# A fitted model's guesses for materials that may not exist (not first-principles results)

[ML-r2SCAN+rVV10] triclinic C₇H₁₂SeO₆P in P1̄: atomization energy per atom = 4.53 eV atom⁻¹
[ML-r2SCAN+rVV10] monoclinic caesium hydride (CsH) in Cm: crystal density = 3.55 g/cm³
[ML-r2SCAN shifted to the HSE06 gap] cubic cesium sodium bismuth fluoride (Cs₂NaBiF₆) in Fm3̄m: ideal PCE at 0.5 μm absorber thickness (direct transitions only) = 0.0 %
[ML-r2SCAN] GaMn3P2 in C2/m: mean imaginary part of the interband dielectric function from 800 to 2500 nm = 33.0